All values below are estimates from a machine-learned model of what the named method would give, not calculations or measurements. Some random noise has been added.

The minimum segregation energy (interface minus semiconductor interior, at the most favourable site) for Yb on SiGe(110) with Pt at an interstitial site at the interface (remark: an idealized interface), according to ML-estimated DFT-r2SCAN, is -3.6 eV.
ML-estimated DFT-r2SCAN | NiSi₂ on Ge(110) with an extra Ti atom between lattice sites at the interface (remark: an idealized interface) | interfacial segregation energy | -3.48 eV
Our ML-estimated DFT-r2SCAN estimate of the interfacial segregation energy (energy at the preferred interface site, taking the semiconductor interior as zero) for Sn substituting for Ge at the interface of MoSi₂ (MoSi2 type) on Ge(111) (remark: an idealized interface) is -0.3 eV.
Our ML-estimated DFT-r2SCAN estimate of the energy of segregation (dopant at the optimal interface site minus dopant in the semiconductor) for Sb substituting for Si at the boundary between SiGe₃(001) and a film of a-Tm₀.₇Al₀.₃O₀.₉₁N₀.₃₉ (remark: an idealized interface; a learned potential made the glass) is -1.2 eV.
Q: What is the ML-estimated DFT-r2SCAN interface segregation energy (referenced to the dopant inside the semiconductor, negative if the best interface site attracts it) for the Sn-on-Ge substitution at the plane of contact between NiSi₂ and Ge(110) (remark: an idealized interface)? A: about -0.2 eV.
With the ML-estimated DFT-r2SCAN functional, the dopant segregation energy (best interface site relative to the semiconductor interior, negative if the interface is preferred) for interstitial N at the Ga/Si(111) interface (remark: an idealized interface) works out to -0.7 eV.
In the ML-estimated DFT-r2SCAN description of an interstitial N atom at the interface that Si(100) forms with YNi (remark: an idealized interface), the dopant segregation energy is about -2.66 eV.
Method: ML-estimated DFT-r2SCAN; property: bulk-to-interface segregation energy; structure: one vanadium atom in an interstitial position where Ta meets Si(110) (remark: an idealized interface); value: about -3.31 eV.
The predicted interface segregation energy for an interstitial Fe atom placed at the Ta₂C-on-Si(100) interface (remark: an idealized interface), using ML-estimated DFT-r2SCAN, is about -3.0 eV.
ML-estimated DFT-r2SCAN | the F_i defect sitting between the Pd film and the Si(100) surface (remark: an idealized interface) | dopant segregation energy (best interface site relative to the semiconductor interior, negative if the interface is preferred) | about -1.83 eV
In the ML-estimated DFT-r2SCAN description of the Pd interstitial at the buried interface of Ni₂Si-covered Ge(110) (remark: an idealized interface), the bulk-to-interface segregation energy is -2.2 eV.
We report the ML-estimated DFT-r2SCAN energy of segregation (dopant at the optimal interface site minus dopant in the semiconductor) for one P atom in place of a host Si atom at the interface between Ba (bcc) and SiGe(110) (remark: an idealized interface) as -1.76 eV.
The table lists the ML-estimated DFT-r2SCAN energy of segregation (dopant at the optimal interface site minus dopant in the semiconductor) for one W atom in an interstitial position at the Si(110) face beneath a layer of PdSi (remark: an idealized interface) as about -1.90 eV.
